Approximate values from a learned model for known or invented materials:

With ML-DFT-r2SCAN, we obtain for triclinic PbC2O4(100) [P-1] (from the bulk band edges) a valence band maximum below the vacuum level of 6.49 eV.
With ML-DFT-HSE06, we obtain for the (001) surface of Ba2Ag2TeSe2 [C2/m] (from the bulk band edges) a valence band maximum below the vacuum level of 4.66 eV.
Calculations on tetragonal NpTl2RbF8(110) [I-4m2] (from the bulk band edges) with ML-DFT-HSE06 yield a valence band maximum below the vacuum level of 7.24 eV.
Calculations on rhombohedral Ni4CaO8(10-14) [R-3m] (from the bulk band edges) with ML-DFT-r2SCAN yield a valence band maximum below the vacuum level of 5.95 eV.
With ML-DFT-r2SCAN, we obtain for orthorhombic NbGaO4(010) [Cmcm] (from the bulk band edges) a valence band maximum below the vacuum level of 8.97 eV.
With ML-DFT-HSE06, we obtain for trigonal Bi2CaBa3O9(01-12) [P-3m1] (from the bulk band edges) a valence band maximum below the vacuum level of 6.36 eV.
With ML-DFT-HSE06, we obtain for langasite-type ZrGa5La3O14(10-10) (from the bulk band edges) a valence band maximum below the vacuum level of 8.05 eV.
With ML-DFT-r2SCAN, we obtain for monoclinic Nb2Mg2O7(110) [C2/m] (from the bulk band edges) a valence band maximum below the vacuum level of 8.10 eV.
With ML-DFT-HSE06, we obtain for tetragonal Sr3SiO5(100) [I4/mcm] (from the bulk band edges) a valence band maximum below the vacuum level of 3.44 eV.
With ML-DFT-HSE06, we obtain for tetragonal TiPtO4(110) [I41md] (from the bulk band edges) a valence band maximum below the vacuum level of 8.13 eV.
With ML-DFT-HSE06, we obtain for the (10-10) surface of Ba6V2AsRu3O18 [P3] (from the bulk band edges) a valence band maximum below the vacuum level of 4.21 eV.
With ML-DFT-r2SCAN, we obtain for monoclinic TiSrGe2O7(100) [C2] (from the bulk band edges) a valence band maximum below the vacuum level of 8.06 eV.